orthorhombic Sc₃WO₇ (C222₁) by ML-r2SCAN+U and HSE06 -> elastic constant C12 101 GPa